Estimated by a model fitted to DFT

Within ML-estimated r²SCAN+rVV10, a film of NiSb₂(010) on GeAsSe(001) (remark: this method failed a lab check: work of separation) is found to have a work per unit area to separate the interface into two free surfaces of 0.31 J/m2.

Within ML-estimated r²SCAN+rVV10, a film of rock-salt NbN(100) on SrCuAs(10-10) (remark: this method failed a lab check: work of separation) is found to have a work per unit area to separate the interface into two free surfaces of 1.22 J/m2.

Within ML-estimated r²SCAN+rVV10, I4/mcm Ta5Si3(211) on Im-3m Li(110) is found to have a work per unit area to separate the interface into two free surfaces of 2.2 J/m2.

I-42d CuPN2(101) on Fm-3m NaI(100) was studied in ML-estimated r²SCAN+rVV10, where its work per unit area to separate the interface into two free surfaces equals 0.94 J/m2.

Within ML-estimated r²SCAN+rVV10, Pnma SrNbO3(010) on Pm-3m CsBr(100) (remark: this method failed a lab check: work of separation) is found to have a work per unit area to separate the interface into two free surfaces of 0.52 J/m2.

a film of TiIr₃(100) on Ru₂Si(001) was studied in ML-estimated r²SCAN+rVV10, where its work per unit area to separate the interface into two free surfaces equals 4.86 J/m2.

Within ML-estimated r²SCAN+rVV10, a film of CuAl₂(110) on LiCl(100) (remark: this method failed a lab check: work of separation) is found to have a work per unit area to separate the interface into two free surfaces of 0.32 J/m2.

Within ML-estimated r²SCAN+rVV10, a film of Pt₂Te₃(0001) on TiSb₂(101) is found to have a work per unit area to separate the interface into two free surfaces of 0.68 J/m2.

a film of ScAlN₂(110) [wurtzite (10-10)] on BeF₂(10-10) was studied in ML-estimated r²SCAN+rVV10, where its work per unit area to separate the interface into two free surfaces equals 1.9 J/m2.

a film of TiRe(100) on RbErO₂(10-14) was studied in ML-estimated r²SCAN+rVV10 (remark: this method failed a lab check: work of separation), where its work per unit area to separate the interface into two free surfaces equals 1.46 J/m2.

Within ML-estimated r²SCAN+rVV10, a film of CrB(010) on Pt₂Ge(10-11) is found to have a work per unit area to separate the interface into two free surfaces of 3.91 J/m2.

Within ML-estimated r²SCAN+rVV10, a film of MnIr(112) on ferroelectric orthorhombic HfO₂(100) (remark: this method failed a lab check: work of separation) is found to have a work per unit area to separate the interface into two free surfaces of 1.79 J/m2.

a film of Cr₂AlC(0001) on BiSe₂(100) was studied in ML-estimated r²SCAN+rVV10 (remark: this method failed a lab check: work of separation), where its work per unit area to separate the interface into two free surfaces equals 3.07 J/m2.

a film of Mg(10-10) on BiCuS₂(001) was studied in ML-estimated r²SCAN+rVV10 (remark: this method failed a lab check: work of separation), where its work per unit area to separate the interface into two free surfaces equals 1.37 J/m2.

P-3m1 SiTe2(0001) on P41212 SiO2(100) was studied in ML-estimated r²SCAN+rVV10 (remark: this method failed a lab check: work of separation), where its work per unit area to separate the interface into two free surfaces equals 0.96 J/m2.

a film of NbRh₃(100) on Ru₅Si₃(100) was studied in ML-estimated r²SCAN+rVV10, where its work per unit area to separate the interface into two free surfaces equals 5.05 J/m2.

Within ML-estimated r²SCAN+rVV10, a film of Sr₂Ru₃O₁₀(10-1) on Ir₃Si₄(100) is found to have a work per unit area to separate the interface into two free surfaces of 3.68 J/m2.

a film of CaMg₂Bi₂(10-11) on BiTaO₄(010) was studied in ML-estimated r²SCAN+rVV10, where its work per unit area to separate the interface into two free surfaces equals 0.74 J/m2.

Within ML-estimated r²SCAN+rVV10, a film of TaSe₃(10-1) on t-ZrO₂(101) (remark: this method failed a lab check: work of separation) is found to have a work per unit area to separate the interface into two free surfaces of 0.29 J/m2.

Within ML-estimated r²SCAN+rVV10, a film of K₂O(111) on rhombohedral Ga₂O₃(0001) is found to have a work per unit area to separate the interface into two free surfaces of 0.99 J/m2.

P21/c HfO2(111) on P-4m2 HgCdTe2(100) [zincblende (110)] was studied in ML-estimated r²SCAN+rVV10, where its work per unit area to separate the interface into two free surfaces equals 0.43 J/m2.

Within ML-estimated r²SCAN+rVV10, a film of CuGaSe₂(101) on RbAu(110) is found to have a work per unit area to separate the interface into two free surfaces of 0.65 J/m2.

a film of SrNbO₃(010) on PrMg(100) was studied in ML-estimated r²SCAN+rVV10, where its work per unit area to separate the interface into two free surfaces equals 2.88 J/m2.

Within ML-estimated r²SCAN+rVV10, Fm-3m HfO2(111) on P2/c Lu2WO6(101) is found to have a work per unit area to separate the interface into two free surfaces of 1.25 J/m2.